Estimated by a model fitted to DFT

{"compound": "orthorhombic Si2N2O", "system": "extra, interstitial F atom beside a Cu atom at an interstitial site", "method": "estimated HSE06", "stabilization energy of the pair in Cu_i(+1) + F_i(-1) → Cu_i–F_i(0) [eV]": 1.43}
{"compound": "cuprite Cu2O", "system": "Lu substituting for Cu adjacent to the H interstitial", "method": "ML-HSE06", "binding energy (positive if they attract) (Lu_Cu(+1) + H_i(0) → Lu_Cu–H_i(+1)) [eV]": 1.23}
{"compound": "zinc-blende GaSb", "system": "nearest-neighbor pair of sodium on the gallium site and lanthanum substituting for gallium", "method": "ML-predicted HSE06", "binding energy (positive if they attract) (La_Ga(0) + Na_Ga(-2) → La_Ga–Na_Ga(-2)) [eV]": 0.03}
{"compound": "monoclinic HfO2", "space_group": "P21/c", "system": "B occupying one Hf site in the first coordination shell of substitutional Al on the Hf site", "method": "estimated HSE06", "fixed-charge binding energy (q = 0) [eV]": 1.5}
{"compound": "3C-SiC", "system": "nearest-neighbour pair of Ge occupying one C site and the Sb-on-C substitution", "method": "ML-HSE06", "energy released by the reaction Ge_C(0) + Sb_C(+1) → Ge_C–Sb_C(+1) [eV]": -0.3}
{"compound": "monoclinic ZrO2", "system": "Ni_i defect and an extra Ni atom between lattice sites on neighbouring sites", "method": "surrogate HSE06", "binding energy in the neutral charge state [eV]": 0.51}
{"compound": "bixbyite In2O3", "system": "Cu at a site normally held by In with Sc at a site normally held by In as its nearest neighbour", "method": "estimated HSE06", "binding energy of the +2 complex [eV]": 0.15}
{"compound": "crystalline InGaZnO4, with Ga and Zn ordered in rows", "system": "substitutional tin on the indium sublattice paired with a Zn_i interstitial", "method": "ML-HSE06", "neutral-state association energy [eV]": 0.14}
{"compound": "alpha-Al2O3", "space_group": "R-3c", "system": "Ca on the Al sublattice adjacent to the Be_Al substitutional defect", "method": "ML-HSE06", "reaction energy gain for Be_Al(-1) + Ca_Al(-1) → Be_Al–Ca_Al(-2) [eV]": -0.29}
{"compound": "diamond cubic Si", "system": "interstitial Cl beside Al replacing a Si atom", "method": "surrogate HSE06", "binding energy with the Fermi level at the valence band's top [eV]": 1}
{"compound": "diamond", "system": "Si_C-C_i complex", "method": "ML-HSE06", "binding energy of the complex formed via Si_C(0) + C_i(-1) → Si_C–C_i(-1) [eV]": 2.11}
{"compound": "2H-WS2", "space_group": "P63/mmc", "system": "complex of an In atom occupying a W site and a Cl_i interstitial", "method": "surrogate HSE06", "binding energy of the complex formed via In_W(-2) + Cl_i(+1) → In_W–Cl_i(-1) [eV]": 1.35}
{"compound": "zinc-blende CdTe", "space_group": "F-43m", "system": "1NN complex of Li at a site normally held by Cd with the As-on-Te substitution", "method": "ML-estimated HSE06", "defect-pair binding energy for As_Te(0) + Li_Cd(-1) → As_Te–Li_Cd(-1) [eV]": 0.15}
{"compound": "alpha-quartz SiO2", "space_group": "P3221", "system": "one Ga atom in place of a host Si atom as a nearest neighbour of substitutional Re on the Si site", "method": "ML-estimated HSE06", "binding energy for Ga_Si(-1) + Re_Si(-1) → Ga_Si–Re_Si(-2) [eV]": -0.69}
{"compound": "fluorite CaF2", "system": "Ti on Ca's site next to a vacancy of Ca", "method": "surrogate HSE06", "pair binding energy (Ti_Ca(+2) + v_Ca(-2) → Ti_Ca–v_Ca(0)) [eV]": 1.9}
{"compound": "cubic Sc2O3", "system": "sulfur atom occupying an oxygen site beside copper in place of one scandium atom", "method": "ML-HSE06", "binding energy (positive if they attract) (Cu_Sc(-2) + S_O(0) → Cu_Sc–S_O(-2)) [eV]": 1.25}
{"compound": "CuAu-I ordered InGaAs2", "space_group": "P-4m2", "system": "C at a site normally held by As adjacent to Al substituting for Ga, an ordered alloy", "method": "estimated HSE06", "neutral-state association energy [eV]": 0.08}
{"compound": "cubic InP", "space_group": "F-43m", "system": "tin on the indium site paired with a Cu_i interstitial", "method": "ML-HSE06", "binding energy of the complex formed via Sn_In(+1) + Cu_i(+1) → Sn_In–Cu_i(+2) [eV]": -0.32}
{"compound": "beta-Si3N4", "space_group": "P63/m", "system": "Sn_Si-V_Si complex", "method": "ML-HSE06", "reaction energy gain for Sn_Si(0) + v_Si(-2) → Sn_Si–v_Si(-2) [eV]": 0.75}
{"compound": "alpha-quartz GeO2", "system": "Ta-on-Ge substitution and Li on the Ge sublattice side by side", "method": "surrogate HSE06", "Fermi-level-dependent binding energy at the conduction band's bottom [eV]": 2.15}
{"compound": "wurtzite ZnO", "system": "Ni at an interstitial site in the first coordination shell of the Mo-on-Zn substitution", "method": "surrogate HSE06", "neutral-state association energy [eV]": 0.51}
{"compound": "wurtzite AlN", "space_group": "P63mc", "system": "Li_i-N_i complex", "method": "ML-estimated HSE06", "binding energy of the pair in charge state +2 [eV]": -0.46}
{"compound": "molybdenite (MoS2)", "space_group": "P63/mmc", "system": "complex of Ti on the Mo sublattice and Mn at a site normally held by Mo at nearest-neighbour separation", "method": "surrogate HSE06", "binding energy with the Fermi level at mid-gap [eV]": 0.52}
{"compound": "rutile TiO2", "space_group": "P42/mnm", "system": "Li on Ti's site next to interstitial K", "method": "estimated HSE06", "neutral binding energy [eV]": 3.62}